1. tetragonal LaAuBi2 [P4/nmm], (001)-oriented surface: an ML model of the study of adsorption in HSE06 (starting from r2SCAN's structures) E_ads of OH (HSE06) -0.66 eV
2. Fm-3m CaF2(111) on Fddd Ag2SO4(011): ML-r2SCAN+rVV10 (remark: this method failed a lab check) work of interfacial separation 0.58 J m⁻²
3. orthorhombic Cu2FeO3 [Fddd]: ML-r2SCAN+U effective mass of holes 4.1 m_e
4. orthorhombic TlAgSc2Te4 [Cmcm], substitutional Mg on the Tl site (Mg_Tl): ML-r2SCAN+rVV10 with HSE06 band edges (remark: further charges may be stable) (0/−1) level relative to the valence band maximum 0.77 eV
5. K21Ba4Na3Br32 [P21]: ML-r2SCAN+rVV10 effective mass of holes 9.8 m_e
6. a-W0.5Ca0.5O1.22N0.52/GaN insulator-semiconductor interface: ML-r2SCAN with hybrid band edges (remark: a learned potential made the glass; this method failed a lab check) conduction band offset (insulator relative to the semiconductor) 1.32 eV
7. P63/mmc Ti2AlN(0001) on I-42d AgInS2(103): ML-r2SCAN+rVV10 with HSE06 band edges (remark: this method failed a lab check) Schottky barrier to the conduction band 0.18 eV
8. tetragonal Tm2Mn2In [P4/mbm]: ML-r2SCAN shear modulus μ 38.6 GPa
9. a-Ge19Te51Se30 (at.%): ML-r2SCAN+rVV10 (remark: a learned potential made the glass) density 5.02 g/cm³
10. cubic VN(100)/orthorhombic NaMgF3(010): ML-r2SCAN+rVV10 with HSE06 band edges (remark: this method failed a lab check) Schottky barrier to the conduction band 2.78 eV
11. Al0.375Ga0.625As0.75P0.25/Ge on GaAs(001): ML-HSE06+SOC (remark: this method failed a lab check) VBM of the first layer relative to the second layer -0.90 eV
12. I4/mcm Ir3Si(101) on F-43m BAs(110): ML-r2SCAN+rVV10 with HSE06 band edges (remark: this method failed a lab check) Schottky barrier to the conduction band 1.29 eV
13. orthorhombic AlV3Fe8Ir20 [Immm]: ML-HSE06 predicted E_gap 0.00 eV
14. Ti(10-11)/1L-Bi2Se3 junction: ML-r2SCAN+rVV10 with HSE06 band edges (remark: this method failed a lab check) Schottky barrier to the conduction band -0.48 eV
15. GaAs1−xPx (x = 0.875)–In0.5625Ga0.4375As0.0625P0.9375 heterointerface on GaAs(001): ML-HSE06+SOC (remark: this method failed a lab check) CBM of the second layer relative to the first layer -0.01 eV
16. Sr(111) on RhSi(001) (FeSi structure): ML-r2SCAN+rVV10 (remark: this method failed a lab check) work of separation (WoS) 2.23 J m⁻²
17. amorphous Ge19Si7Se74: ML-r2SCAN+D3 (remark: a learned potential made the glass) formation energy -0.17 eV atom⁻¹
18. LiBa2AlGe2 [Ibam]: ML-r2SCAN+rVV10, quasi-harmonic to first order r2SCAN-calculated average linear thermal expansivity at T = 300 K 16.4 ×10⁻⁶ K⁻¹
19. Sr-ended SrZrO3(101) with a Sb(0001) overlayer: ML-r2SCAN+rVV10 (remark: this method failed a lab check) work of separation (WoS) 0.36 J m⁻²
20. InAs1−xPx (x = 0.0625)–In0.375Al0.625As0.9375P0.0625 heterointerface on InAs(001): ML-HSE06+SOC (remark: this method failed a lab check) VBM of the first layer relative to the second layer 0.09 eV
21. trigonal Ni8SnP2 [P-3]: ML-r2SCAN incompressibility 196 GPa
22. a-SiO2/a-HfO2 (oxide layer: 75% Zr + 25% Ti): ML-r2SCAN (remark: a learned potential made the glass; this method failed a lab check; the HfO2 is largely crystalline) ΔV_T -0.063 V
23. orthorhombic Mg3NbP3O [Pnma], (100)-oriented surface, from the bulk band edges: ML-r2SCAN+rVV10 valence band maximum below the vacuum level 4.80 eV
24. a-(MgO)0.489(SiO2)0.375(Al2O3)0.102(Y2O3)0.034: ML-HSE06 (remark: a learned potential made the glass) predicted band gap (tail states included) 5.32 eV